Task: estimate the ML-DFT-r2SCAN result for CuAu7(SeO3)8 (P1, triclinic).
Answer: bulk modulus B 22.9 GPa

Task: estimate the ML-DFT-r2SCAN result for Ba3Se (Cccm, orthorhombic).
Answer: estimated bandgap 0.00 eV

Task: estimate the ML-r²SCAN+rVV10 result for bilayer MgCl2 (space group 164) (remark: this method failed a lab check).
Answer: ideal work of separation 0.168 J/m^2

Task: estimate the ML-DFT-r2SCAN result for Ca4Ag5P5 (Cmcm, orthorhombic).
Answer: G 40.4 GPa